Surrogate-model predictions

| Formula | System | Functional | Remark | Result |
|---|---|---|---|---|
| θ-Al2O3 | nearest-neighbor pair of a Mg atom occupying an Al site and B on the Al site | ML-predicted HSE06 | shallow levels aren't counted | ε(0/-1) referenced to the valence band edge 1.27 eV |
| monoclinic HfO2 | Hf on O's site next to Sn on Hf's site | ML-predicted HSE06 | - | binding energy (positive if they attract) (Hf_O(0) + Sn_Hf(0) → Hf_O–Sn_Hf(0)) 1.93 eV |